Output of a DFT surrogate for possibly hypothetical materials (not simulated directly):

When the Sb2Se3(100) (Pnma)/HfS2(0001) (P-3m1) heterojunction is calculated with ML-r2SCAN+rVV10 with HSE06 band edges, the valence band offset of the film with respect to the substrate is 1.16 eV. We ran ML-DFT-r2SCAN on Zr4RuRh3 in P4/mmm, No. 123 and found that its Drude plasma energy ħΩ_p is 5.24 eV. When NiGe in contact with BP(001) is calculated with ML-DFT-r2SCAN, the interface energy per unit area is 1.23 J/m². We ran ML-DFT-r2SCAN on amorphous In76Mo16Nb8 oxide (remark: a learned potential made the glass) and found that its ε(0) is 18.1. We ran ML-r2SCAN+rVV10 on amorphous zirconium niobium oxide (Zr0.64Nb0.36O2.18) (remark: a learned potential made the glass) and found that its density ρ is 5.20 g/cm3. When the (010) surface of Hf3Mg2SnF18 in P2/c (from the bulk band edges) is calculated with ML-DFT-HSE06, the E_vac − E_VBM is 8.03 eV. We ran ML-HSE06 + spin-orbit coupling on In0.125Al0.125Ga0.75As/InxGa1−xAs (x = 0.0625), pseudomorphic on Ge(110) (remark: this method failed a lab check) and found that its valence band offset of the first layer with respect to the second layer is -0.03 eV. When In0.125Al0.25Ga0.625Sb/AlxGa1−xSb (x = 0.4375), pseudomorphic on InAs(110) is calculated with ML-HSE06 + spin-orbit coupling (remark: this method failed a lab check), the valence band offset of the first layer with respect to the second layer is 0.14 eV.